Estimates for ideal, clean interfaces

## orthorhombic KAuO₂(010)/cubic GaSb(110)
ML-predicted r2SCAN+rVV10 results
work of separation: 0.25 J/m^2

## orthorhombic Bi₂O₂S(021)/rhombohedral Ba₂PCl(0001)
ML-predicted r2SCAN+rVV10 results
work of separation: 0.33 J/m^2

## trigonal SrMg₂As₂(10-11)/chalcopyrite CaGeN₂(100)
ML-predicted r2SCAN+rVV10 results
work of separation: 1.31 J/m^2

## cubic Si(100)/PuBr3-type DyCl₃(001)
ML-predicted r2SCAN+rVV10 results
work of separation: 0.3 J/m^2

## cubic LaTe(100)/hexagonal CuAlO₂(10-10)
ML-predicted r2SCAN+rVV10 results
remark: this method failed a lab check: work of separation
work of separation: 0.73 J/m^2

## hexagonal Ta₂GaC(0001)/tetragonal HgI₂(001)
ML-predicted r2SCAN+rVV10 results
remark: this method failed a lab check: work of separation
work of separation: 1.88 J/m^2

## hexagonal Zr(10-11)/cubic TiW(110) [bcc (110)]
ML-predicted r2SCAN+rVV10 results
work of separation: 3.91 J/m^2

## tetragonal AgTcO₄(112)/orthorhombic YF₃(101)
ML-predicted r2SCAN+rVV10 results
work of separation: 0.68 J/m^2

## hexagonal Pd₂Si(0001)/monoclinic MoO₂(010)
ML-predicted r2SCAN+rVV10 results
work of separation: 1.42 J/m^2

## TiSi₂(001) (Fddd)/orthorhombic PtF₄(010)
ML-predicted r2SCAN+rVV10 results
remark: this method failed a lab check: work of separation
work of separation: 4.15 J/m^2

## Pm-3m TbZn(100) on P42/n Nb3Si(110)
ML-predicted r2SCAN+rVV10 results
work of separation: 3.52 J/m^2

## F-43m CdS(110) on Pbcn Rh2S3(010)
ML-predicted r2SCAN+rVV10 results
work of separation: 0.97 J/m^2

## tetragonal CuGaTe₂(110)/SiC(110) (F-43m)
ML-predicted r2SCAN+rVV10 results
work of separation: 1.47 J/m^2

## orthorhombic Cu₃Ge(001)/rhombohedral RbSmSe₂(10-11)
ML-predicted r2SCAN+rVV10 results
remark: this method failed a lab check: work of separation
work of separation: 0.62 J/m^2

## fluorite-type NiSi₂(111)/fcc Pb(111)
ML-predicted r2SCAN+rVV10 results
work of separation: 1.43 J/m^2

## fcc Co(100)/cubic LaP(100)
ML-predicted r2SCAN+rVV10 results
remark: this method failed a lab check: work of separation
work of separation: 2.22 J/m^2